Q: What does an ML model of the study of a defect (r²SCAN+rVV10, against HSE06's band edges) give for Zn vacancy in BaZn2P2 (P-3m1) (remark: further charges may be stable)?
A: The energy of formation of the defect with the Fermi energy at the gap centre, in the growth limit that favours it is 1.04 eV.

Task: estimate the ML-r²SCAN+rVV10 with HSE06 band edges result for monolayer GeS on CoSi2(111) (remark: this method failed a lab check).
Answer: φBn 1.29 eV

Task: estimate the ML-r²SCAN result for Os and Si on each other's sites in Ca3Os4Si4 (I-43m) (charge: 0).
Answer: formation energy of a close antisite pair 2.50 eV

Q: What does ML-r²SCAN give for Bi on BAs(001)?
A: The interface energy E_int is 0.65 J/m^2.

Task: estimate the ML-r²SCAN result for ScGa on ZnO(000-1).
Answer: interface energy E_int -5.35 J/m^2

Task: estimate the ML-HSE06 result for monoclinic Cu2SrF6 (P21/m, #11).
Answer: ion-clamped dielectric constant 2.26

Task: estimate the ML-r²SCAN result for monoclinic TaPuBa2O6 (C2/m, #12).
Answer: modulus of rigidity (G) 53 GPa

Task: estimate the ML-HSE06+D3 result for cubic Hg2Rb2CsAsBr9 (Fm-3m, #225).
Answer: formation energy per atom -1.01 eV per atom